formula & symmetry & functional & remark & predicted band gap [eV] \\
\hline
CuNiCo4Se8 & F-43m & ML-DFT-HSE06 & - & 0.0 \\
monoclinic copper indium hafnium selenide (Cu₂In₂Hf₃Se₈) & C2/m & ML-G0W0 with spin-orbit coupling & - & 1.1 \\
triclinic BaRaSr₃Ca₃Br₄N₄ & P-1 & ML-DD-r2SCANH with spin-orbit coupling & - & 3.0 \\
rhombohedral ZnSn₅(AsO₄)₆ & R3 & ML-DFT-HSE06 & - & 3.8 \\
tetragonal neodymium palladium oxide (NdPd₂O₄) & I4₁/a & ML-DFT-HSE06 & 4f levels left out & 0.0 \\
tetragonal NaSr₂Mg₂Al₅N₈ & P4₂/m & ML-DFT-HSE06 & - & 3.8 \\
triclinic BaSrCa₂Mg₂Cr₂N₈ & P-1 & ML-DFT-HSE06 & - & 2.6 \\
KSbO3 & C2/m & ML-PBE0 & - & 5.0 \\
rhombohedral lithium lanthanum bismuth telluride (Li₂LaBiTe) & R-3m & ML-HSEsol & - & 1.2 \\
cubic aluminum gallium rhodium oxide (AlGaRh₆O₁₂) & Fm-3m & ML-DFT-HSE06 & - & 2.8 \\
monoclinic Sr₂PdGeSi & Pm & ML-DFT-HSE06 & - & 0.0 \\
rhombohedral bismuth beryllium gold silicide (BiBeAuSi₂) & R3m & ML-DFT-HSE06 & - & 0.0 \\
triclinic N₁₇H₁₄FLaO₂P & P-1 & ML-DFT-HSE06 & - & 5.5 \\
trigonal cesium gallium selenide (CsGaSe₃) & P-31m & ML-DFT-HSE06 & - & 2.4 \\
GdWC2 & Pnma & ML-DFT-HSE06 & - & 0.0 \\
Gd2CrSiO8 & I-4m2 & ML-DFT-HSE06 & - & 3.0 \\
RbSc2Se4 & P-1 & ML-DFT-HSE06 & - & 1.7 \\
rhombohedral terbium rhodium bromide (Tb₇RhBr₁₂) & R-3 & ML-DFT-HSE06 & 4f levels left out & 0.5 \\
Ta2Mo2O11 & Pnma & ML-DFT-HSE06 & - & 3.8 \\
orthorhombic lithium tantalum nickel oxide (Li₂Ta₆Ni₃O₁₂) & Cmmm & ML-DFT-HSE06 & - & 0.2 \\
hexagonal sodium calcium copper fluoride (NaCaCuF₆) & P6₃/m & ML-DFT-HSE06 & - & 4.1 \\
Li2ZnSnS4 & I-4 & ML-DFT-HSE06 & - & 3.4 \\
trigonal Ca₆N₃ICl₂ & P-3m1 & ML-DD-r2SCANH with spin-orbit coupling & - & 4.0 \\
tetragonal Si₃Ge₂ & P-4m2 & an ML model of an optimally tuned hybrid & - & 1.0 \\